Task: estimate the ML-DFT-r2SCAN result for Fr2SSe in #157.
Answer: bulk elastic modulus 11.4 GPa

Task: estimate the ML-DFT-r2SCAN result for Nb2O14Sr3W2 in #1.
Answer: bulk elastic modulus 98 GPa

Task: estimate the ML-DFT-r2SCAN result for C13H7CdNO5 in #5.
Answer: bulk elastic modulus 23.4 GPa

Q: What does ML-r²SCAN+rVV10 give for Ba2ScSe4Te4Th in #2?
A: The bulk elastic modulus is 37.2 GPa.

Q: What does ML-r²SCAN+rVV10 give for BaMg2MnTe4 in Cmcm?
A: The bulk elastic modulus is 38.7 GPa.

Task: estimate the ML-DFT-r2SCAN result for CuInGe2P4 in Pmn21.
Answer: bulk elastic modulus 83 GPa

Task: estimate the ML-r²SCAN+D4 result for AtO6RaSc in #149.
Answer: bulk elastic modulus 81 GPa

Q: What does ML-DFT-r2SCAN give for Li2Se3Sn2 in #2?
A: The bulk elastic modulus is 20.6 GPa.

Q: What does ML-DFT-r2SCAN give for Sc8Fe2C in C2/m?
A: The bulk elastic modulus is 70 GPa.

Task: estimate the ML-DFT-PBEsol result for Ag24TcSb7O31F in P1.
Answer: bulk elastic modulus 83 GPa

Task: estimate the ML-DFT-r2SCAN result for Ba20Ca16Cd3HgTe40 in #1.
Answer: bulk elastic modulus 32.2 GPa

Task: estimate the ML-DFT-r2SCAN result for Cu5Pr2Rh5 in #47.
Answer: bulk elastic modulus 153 GPa

Task: estimate the ML-r²SCAN+rVV10 result for LaTi4 in I4/mmm.
Answer: bulk elastic modulus 74 GPa

Q: What does ML-r²SCAN+rVV10 give for Zr12Al2GaN6 in C2/m?
A: The bulk elastic modulus is 166 GPa.

Task: estimate the ML-DFT-r2SCAN result for Ge4IrS2 in #12.
Answer: bulk elastic modulus 68 GPa

Task: estimate the ML-DFT-r2SCAN result for CrSb4Ti3 in #146.
Answer: bulk elastic modulus 83 GPa